Estimated by a model fitted to DFT

crystal  method  remark  result
Fm-3m PbF2(110) on Ama2 Sr2GeSe4(100)  ML-r²SCAN+rVV10  -  work of separation (WoS) 0.6 J m-2
cubic Nb3Al2C (100) on a TiSi2 (010) [Cmcm] substrate  ML-r²SCAN+rVV10  -  work of separation (WoS) 4 J m-2
tetragonal TaO2 (101) on an orthorhombic CaTiO3 (001) substrate  ML-r²SCAN+rVV10  this method failed a lab check: work of separation  work of separation (WoS) 1.6 J m-2
I4/mmm WSi2(001) on Cmcm Fe3Al2Si4(010)  ML-r²SCAN+rVV10  -  work of separation (WoS) 3 J m-2
rhombohedral CaCN2 (01-12) on a tetragonal ZnGeP2 (100) substrate  ML-r²SCAN+rVV10  -  work of separation (WoS) 0.6 J m-2
bcc Nb (110) on a L12 VRh3 (111) substrate  ML-r²SCAN+rVV10  -  work of separation (WoS) 5 J m-2
tetragonal Mo3B2 (100) on a cubic YSb (100) substrate  ML-r²SCAN+rVV10  -  work of separation (WoS) 2.8 J m-2
RuAl(110) on Ti2N(111) (anti-rutile structure)  ML-r²SCAN+rVV10  this method has passed no lab check, and failed one on pairs that react  interfacial cleavage energy 3.7 J m-2
orthorhombic Rb2S3 (110) on a trigonal ZrSe2 (0001) substrate  ML-r²SCAN+rVV10  -  work of separation (WoS) 0.3 J m-2
tetragonal Sn (101) on an orthorhombic Rh2O3 (001) substrate  ML-r²SCAN+rVV10  this method failed a lab check: work of separation  work of separation (WoS) 2.3 J m-2
fcc Au (111) on a fluorite ThO2 (111) substrate  ML-r²SCAN+rVV10  this method failed a lab check: work of separation  work of separation (WoS) 0.9 J m-2
Fm-3m Cu(100) on Pm-3m Ca3SnO(100)  ML-r²SCAN+rVV10  this method failed a lab check: work of separation  work of separation (WoS) 1.2 J m-2
orthorhombic Ru5Si3 (010) on a tetragonal Cu2HgGeS4 (001) substrate  ML-r²SCAN+rVV10  this method failed a lab check: work of separation  work of separation (WoS) 1.6 J m-2
orthorhombic VB (010) on a rhombohedral NaInSe2 (01-12) substrate  ML-r²SCAN+rVV10  this method failed a lab check: work of separation  work of separation (WoS) 2.1 J m-2
bcc Li (111) on a tetragonal PdHg (110) substrate  ML-r²SCAN+rVV10  -  work of separation (WoS) 2 J m-2
I4/mmm Sr3Ti2O7(001) on I4/mmm Ba2ZrO4(001)  ML-r²SCAN+rVV10  -  work of separation (WoS) 0.6 J m-2
cubic LaSn3 (110) on a PbFCl-type NdOCl (001) substrate  ML-r²SCAN+rVV10  this method failed a lab check: work of separation  work of separation (WoS) 0.5 J m-2
β-MoTe2 (001) on an orthorhombic PtO2 (010) substrate  ML-r²SCAN+rVV10  this method failed a lab check: work of separation  work of separation (WoS) 0.5 J m-2
L12 NbIr3 (110) on a scheelite-type CaZnF4 (101) substrate  ML-r²SCAN+rVV10  this method failed a lab check: work of separation  work of separation (WoS) 1.8 J m-2
P63/mcm Y5Si3(0001) on P63/mmc Co(0001)  ML-r²SCAN+rVV10  -  work of separation (WoS) 3.2 J m-2
AlB2-type YSi2 (10-10) on a tetragonal GeO2 (100) substrate  ML-r²SCAN+rVV10  this method failed a lab check: work of separation  work of separation (WoS) 2 J m-2
P213 PtAl(110) on P4/mbm Mo3B2(201)  ML-r²SCAN+rVV10  -  work of separation (WoS) 3.5 J m-2
hexagonal Y5Ge3 (0001) on a fcc Pd (111) substrate  ML-r²SCAN+rVV10  -  work of separation (WoS) 3.7 J m-2
tetragonal MoSi2 (101) on a trigonal Ti6O (0001) substrate  ML-r²SCAN+rVV10  -  work of separation (WoS) 4.4 J m-2